Machine-learned estimates follow: all values approximate what the named method would give, and none is a calculation or measurement. Some random noise has been added.

With the surrogate r2SCAN functional, the segregation energy (negative when the best interface site is more stable than a site inside the semiconductor) for substitutional N at the interface between K and Si(111) (remark: an idealized interface) works out to about -2.6 eV.
The predicted best-site segregation energy (interface minus semiconductor interior) for Cl at an interstitial site sitting between the Cr (bcc) film and the SiGe(001) surface (remark: an idealized interface), using surrogate r2SCAN, is about -1.96 eV.
For a system consisting of P on the Si sublattice at the interface of Rh2Sb on Si(001) (remark: an idealized interface), the surrogate r2SCAN segregation energy (negative when the best interface site is more stable than a site inside the semiconductor) is -0.9 eV.
Entry for IrSi on SiGe(001) with C substituting for Si at the interface (remark: an idealized interface): surrogate r2SCAN segregation energy (best interface site versus semiconductor bulk, negative values favour pile-up) = about -0.11 eV.
Modelling C on the Ge sublattice at the interface that Ge(110) forms with EuSi2 (remark: an idealized interface) with surrogate r2SCAN, one finds that the interfacial dopant segregation energy is -1.96 eV.
Checked the surrogate r2SCAN interface segregation energy for Al occupying one Ge site at the interface between VSi2 (CrSi2 type) and Ge(111) (remark: an idealized interface) and got -0.54 eV.
For an interstitial Al atom at an interface site in the PdGe/Si(111) stack (remark: an idealized interface), surrogate r2SCAN gives the interfacial dopant segregation energy as -2.26 eV.
Surrogate r2SCAN puts the segregation energy per dopant atom for the Sb_Si substitutional defect at an interface site in the TiAl2/Si(001) stack (remark: an idealized interface) at about 0.0 eV.
Modelling In on a host lattice site at the boundary between SiGe(001) and a film of Au (remark: an idealized interface) with surrogate r2SCAN, one finds that the bulk-to-interface segregation energy is -0.99 eV.
We consider an interstitial S atom at an interface site in the Hf3Ge2/Si(001) stack (remark: an idealized interface), for which the surrogate r2SCAN interfacial segregation energy (energy at the preferred interface site, taking the semiconductor interior as zero) is -2.3 eV.
We report the surrogate r2SCAN segregation energy (minimum dopant energy over interface sites minus its energy within the semiconductor) for Co at an interstitial site at the HfGe/Si(001) interface (remark: an idealized interface) as -2.5 eV.
